# ML estimates for materials that may not exist (not simulated directly)

I4/mmm NbGa3(101) on Pm-3m TlCl(110); ML-r2SCAN+rVV10 with HSE06 band edges (remark: this method failed a lab check); electron barrier 0.11 eV
B2 HoMg(100) contact to trirutile Bi2MgO6(100); ML-r2SCAN+rVV10 with HSE06 band edges (remark: this method failed a lab check; 4f levels left out); electron barrier -0.95 eV